# A fitted model's guesses for possibly hypothetical materials

formula & functional & remark & electron barrier [eV] \\
\hline
monolayer ZrSe3 on VS2 & ML-r2SCAN+rVV10 with HSE06 band edges & this method failed a lab check & 0.90 \\
1L SnSe$_{2}$/TaC(100) & ML-r2SCAN+rVV10 with HSE06 band edges & this method failed a lab check & 0.02 \\
1L PbI$_{2}$/Pd(100) & ML-r2SCAN+rVV10 with HSE06 band edges & this method failed a lab check & 1.00 \\
1L MoSi$_{2}$N$_{4}$/Ag(111) & ML-r2SCAN+rVV10 with HSE06 band edges & this method failed a lab check & 0.12 \\
1L arsenene/VTe$_{2}$ & ML-r2SCAN+rVV10 with HSE06 band edges & this method failed a lab check & 1.19 \\
monolayer ZrS3 on Ag(100) & ML-r2SCAN+rVV10 with HSE06 band edges & this method failed a lab check & 0.09 \\
monolayer SnSe on Td-WTe2 & ML-r2SCAN+rVV10 with HSE06 band edges & this method failed a lab check & 1.34 \\
1L WSi$_{2}$N$_{4}$/Pb(110) & ML-r2SCAN+rVV10 with HSE06 band edges & this method failed a lab check & 0.63 \\
monolayer BiOI on Pt(100) & ML-r2SCAN+rVV10 with HSE06 band edges & this method failed a lab check & -0.25 \\
1L SnS/NbN(100) & ML-r2SCAN+rVV10 with HSE06 band edges & this method failed a lab check & 0.53 \\
monolayer ZrS3 on Al(110) & ML-r2SCAN+rVV10 with HSE06 band edges & this method failed a lab check & 0.09 \\
1L PdS$_{2}$/Tl(0001) & ML-r2SCAN+rVV10 with HSE06 band edges & this method failed a lab check & 0.43 \\